Task: estimate the ML-PBEsol+U result for CrZrGeO6 (space group P4_2nm, No. 102).
Answer: refractive index 2.79

Q: What does ML-HSE06, of the electrons alone, at long wavelengths give for SrNi2(PO4)2 (space group R-3, No. 148)?
A: The refractive index is 1.75.

Task: estimate the ML-PBEsol+U result for BaLa3BiTeO7 (space group Cmc2_1, No. 36).
Answer: refractive index 2.29

Q: What does ML-HSE06, of the electrons alone, at long wavelengths give for Sr2GeSnSi2O10 (space group Pna2_1, No. 33)?
A: The refractive index is 1.71.

Q: What does ML-HSE give for distrontium silicate (Sr2SiO4) (space group R-3, No. 148)?
A: The refractive index is 1.67.

Q: What does ML-HSE give for Ag2CuF4 (space group C2/m, No. 12)?
A: The refractive index is 1.72.

Task: estimate the ML-HSE06+D3, of the electrons alone, at long wavelengths result for MoPo2 (space group R3m, No. 160).
Answer: refractive index 4.13

Q: What does ML-r2SCAN, of the electrons alone, at long wavelengths give for YSbSe3 (space group Cmc2_1, No. 36)?
A: The refractive index is 3.06.